Values estimated by a neural network for known or invented materials:

ML-r2SCAN+rVV10 run on GeSb₂Te₄(0001) covered by AlAs(110) (remark: this method failed a lab check) finished: interface separation energy = 0.3 J m⁻²
ML-r2SCAN+rVV10 run on Bi₄O₇(010) covered by WSi₂(001) (remark: this method failed a lab check) finished: interface separation energy = 2.0 J m⁻²
ML-r2SCAN+rVV10 run on ZrN(100) covered by Nb₅B₆(010) (remark: this method failed a lab check) finished: interface separation energy = 3.5 J m⁻²
ML-r2SCAN+rVV10 run on LaMg(110) covered by MgF₂(100), lattice match 2 (remark: this method failed a lab check) finished: interface separation energy = 1.0 J m⁻²
ML-r2SCAN+rVV10 run on cubic TaN(100) covered by MoSi₂(110), lattice match 2 (remark: this method failed a lab check) finished: interface separation energy = 2.8 J m⁻²
ML-r2SCAN+rVV10 run on Li₃NbO₄(100) covered by Pt(100) (remark: this method failed a lab check) finished: interface separation energy = 1.0 J m⁻²
ML-r2SCAN+rVV10 run on Fd-3m LaPt2(111) on Pnma Ca2GeO4(100) (remark: this method failed a lab check) finished: interface separation energy = 1.8 J m⁻²
ML-r2SCAN+rVV10 run on Li₂Te(111) covered by Rh(110) (remark: this method failed a lab check) finished: interface separation energy = 1.7 J m⁻²
ML-r2SCAN+rVV10 run on CaCrO₄(100) covered by Co₂FeGa(111) (remark: this method failed a lab check) finished: interface separation energy = 1.6 J m⁻²
ML-r2SCAN+rVV10 run on GaSb(110) covered by Ag(111), lattice match 2 (remark: this method failed a lab check) finished: interface separation energy = 1.2 J m⁻²
ML-r2SCAN+rVV10 run on Os(0001) covered by TcP₃(100) (remark: this method failed a lab check) finished: interface separation energy = 4.0 J m⁻²
ML-r2SCAN+rVV10 run on SrCaSn(100) covered by BaPdS₂(110) (remark: this method failed a lab check) finished: interface separation energy = 1.2 J m⁻²
ML-r2SCAN+rVV10 run on SnO₂(100) covered by WSi₂(001) (remark: this method failed a lab check) finished: interface separation energy = 2.7 J m⁻²
ML-r2SCAN+rVV10 run on HfSiO₄(101) covered by HoNiSb(110), lattice match 3 (remark: this method failed a lab check) finished: interface separation energy = 1.6 J m⁻²
ML-r2SCAN+rVV10 run on t-HfO₂(100) covered by TiS₃(10-1), lattice match 4 (remark: this method failed a lab check) finished: interface separation energy = 0.6 J m⁻²
ML-r2SCAN+rVV10 run on Ba₂TiO₄(10-1) covered by ZnCl₂(010) (remark: this method failed a lab check) finished: interface separation energy = 1.1 J m⁻²
ML-r2SCAN+rVV10 run on InS(100) covered by LaCuO₃(01-12), lattice match 2 (remark: this method failed a lab check) finished: interface separation energy = 1.8 J m⁻²
ML-r2SCAN+rVV10 run on P63/mmc MgMoN2(10-12) on P4/nmm AgLaOS(001) (remark: this method failed a lab check) finished: interface separation energy = 1.5 J m⁻²
ML-r2SCAN+rVV10 run on Cmc21 Bi2SiO5(100) on P63/mmc MoS2(0001) (remark: this method failed a lab check) finished: interface separation energy = 0.3 J m⁻²
ML-r2SCAN+rVV10 run on LaScO₃(001) covered by SrPd₅(0001), lattice match 2 (remark: this method failed a lab check) finished: interface separation energy = 1.6 J m⁻²
ML-r2SCAN+rVV10 run on CuAl₂(101) covered by SrPd₂(100), lattice match 3 (remark: this method failed a lab check) finished: interface separation energy = 2.8 J m⁻²
ML-r2SCAN+rVV10 run on Fm-3m LiCl(100) on Pm-3m NbIr3(100) (remark: this method failed a lab check) finished: interface separation energy = 1.1 J m⁻²
ML-r2SCAN+rVV10 run on rhombohedral LaAlO₃(10-14) covered by PdSi(011) (remark: this method failed a lab check) finished: interface separation energy = 1.5 J m⁻²
ML-r2SCAN+rVV10 run on LuNiSb(110) covered by TiC(100) (remark: this method failed a lab check) finished: interface separation energy = 1.9 J m⁻²
ML-r2SCAN+rVV10 run on P-6m2 WN(0001) on Fm-3m Ir(111) (remark: this method failed a lab check) finished: interface separation energy = 6.7 J m⁻²
ML-r2SCAN+rVV10 run on cubic C(100) covered by Ta₄AlC₃(0001) (remark: this method failed a lab check) finished: interface separation energy = 5.6 J m⁻²
ML-r2SCAN+rVV10 run on PtTe(0001) covered by SrV₂O₆(001) (remark: this method failed a lab check) finished: interface separation energy = 0.3 J m⁻²
ML-r2SCAN+rVV10 run on NaCl(100) covered by Ar(100) (remark: this method failed a lab check) finished: interface separation energy = 0.1 J m⁻²
ML-r2SCAN+rVV10 run on P6/mmm TaB2(0001) on P42/mnm MgF2(101), fit 2 (remark: this method failed a lab check) finished: interface separation energy = 0.9 J m⁻²
ML-r2SCAN+rVV10 run on Cmcm VB(010) on P21/c La2SiO5(10-1) (remark: this method failed a lab check) finished: interface separation energy = 1.7 J m⁻²
ML-r2SCAN+rVV10 run on Sr₂SnS₄(100) covered by ScAlN₂(100) [wurtzite (11-20)] (remark: this method failed a lab check) finished: interface separation energy = 0.9 J m⁻²
ML-r2SCAN+rVV10 run on PbSe(100) covered by SrHfO₃(001) (remark: this method failed a lab check) finished: interface separation energy = 0.8 J m⁻²